According to ML-HSE, La<sub>2</sub>SrO<sub>4</sub> (space group Pnma, #62) has an ε<sub>∞</sub> of 3.88.
At the ML-r²SCAN level, Sr2Cu2ThS5 (space group Imm2) shows an ε<sub>elec</sub> from r2SCAN of 6.41.
At the ML-r²SCAN level, Zr<sub>2</sub>ON<sub>2</sub> (space group Pa-3, #205) shows an ε<sub>elec</sub> from r2SCAN of 7.60.
According to ML-HSE, magnesium metaniobate (space group C2/m, #12) has an ε<sub>∞</sub> of 3.96.
According to ML-HSE, AgBa<sub>3</sub>PC<sub>2</sub>N<sub>4</sub> (space group Pm-3m, #221) has an ε<sub>∞</sub> of 4.75.
According to ML-r²SCAN, Nd₄NiSi₃O₁₃ (space group P6₃, no. 173) has an ε<sub>elec</sub> from r2SCAN of 3.62.
At the ML-r²SCAN level, Al<sub>5</sub>Sc<sub>2</sub>YS<sub>12</sub> (space group P-1, #2) shows an ε<sub>elec</sub> from r2SCAN of 5.38.
At the ML-HSE level, YNO<sub>3</sub> (space group Pnma, #62) shows an ε<sub>∞</sub> of 3.28.
According to ML-r²SCAN, famatinite-type Ga<sub>3</sub>InN<sub>4</sub> has an ε<sub>∞</sub> of 6.16.
At the ML-HSE level, Bi<sub>2</sub>MgCaBa (space group P2<sub>1</sub>/c, #14) shows an ε<sub>∞</sub> of 10.2.
According to ML-r2SCAN and r2SCAN+rVV10, FeNaSe<sub>2</sub> (space group I-4, #82) has an ε<sub>∞</sub> of 6.54.
According to ML-r²SCAN, Na3TaO4 (space group Pc) has an ε<sub>elec</sub> from r2SCAN of 2.95.
According to ML-HSE, Cu2Fe5(PO4)6 (space group P-1) has an ε<sub>∞</sub> of 3.57.
According to ML-r2SCAN and r2SCAN+rVV10, MnMgSe<sub>2</sub> (space group Imm2, #44) has an ε<sub>∞</sub> of 4.92.
At the ML-HSE level, Na4NpO5 (space group I4/m) shows an ε<sub>∞</sub> of 3.24.
At the ML-HSE06, on the structure from r2SCANh level, Sc<sub>2</sub>Ba<sub>3</sub>O<sub>6</sub> (space group I4/mmm, #139) shows an ion-clamped dielectric constant from the HSE06 hybrid functional of 3.84.